Rough figures, taken from calculations and perturbed at random

With approximate HSE06, we obtain for C on Si's site next to Ge on Si's site in β-Si3N4 (P63/m) (remark: the host may rearrange around C_Si–Ge_Si(-4); some electrons of C_Si–Ge_Si(-4) may be the host's own; C_Si–Ge_Si(-4) may not be converged) an E(-2/-4) - E_VBM of 4.82 eV.
With approximate HSE06, we obtain for a complex of a carbon dopant on an oxygen site and a carbon dopant on an oxygen site in ferroelectric orthorhombic HfO2 (remark: a level of C_O–C_O may be missing) an E(-2/-4) - E_VBM of 4.45 eV.
With approximate HSE06, we obtain for a complex of a titanium dopant on an aluminum site and a carbon dopant on an oxygen site in alpha-Al2O3 (#167) (remark: C_O–Ti_Al(+4) may not be converged) an E(+4/+3) - E_VBM of 1.76 eV.